Properties predicted by machine learning.

ML-DFT (r2SCAN) gives Zn2SnHfAs4 (space group No. 82) (300 K) a four-phonon share of heat-carrying phonon scattering in per cent of 11.
ML-DFT (r2SCAN) predicts that YZrZn10 (space group No. 47) has an elastic modulus c12 of 66 GPa.
ML-r2SCAN+rVV10 predicts that ordered Ca0.5Sr0.5S (space group No. 11) has a largest frequency gap in the phonon band structure of 0 cm⁻¹.
ML-hybrid DFT (HSE06) predicts that Sn3TeS2 (space group No. 156) has a predicted SOC-corrected band gap of 0.3 eV.
ML-DFT (r2SCAN) predicts that the neutral point defect V_{Sr} in SrIrAu2 (space group No. 63) has a total magnetic moment change ΔM upon vacancy formation of 0.00 μB.
ML-DFT (r2SCAN) gives RaMgIn4O8 (space group R3m) (at 300 K) a lattice component of thermal conductivity (κl) of 4 W/m·K.
ML-r2SCAN+rVV10 shifted to the HSE06 gap predicts that MnZn7Cd3Te11 (space group No. 2) has an optical birefringence at 589 nm of 0.023.
ML-DFT (r2SCAN) predicts that Tm6YS8 (space group Fm-3m) has a dielectric loss factor ε″ at 633 nm wavelength of 2.
ML-r2SCAN+rVV10 predicts that Mn16Cr7PtS48 (space group No. 12) has an elastic modulus c13 of 25 GPa.
ML-DFT (r2SCAN) predicts that HgSc2S4 (space group No. 227) has a predicted volume deformation potential of the minimum direct band gap of 0.6 eV.
ML-r2SCAN and HSE06 gives CuAlIn4S8 (space group No. 216) a maximum squared thickness-shear coupling factor of 0 %.
ML-r2SCAN with HSE06's shift gives glassy Si–B–Al–O (17.5 at.% Si, 16.1 at.% B, 2.9 at.% Al and 63.5 at.% O) (remark: a learned potential made the glass; this method failed a lab check) a n(633 nm) of 1.46.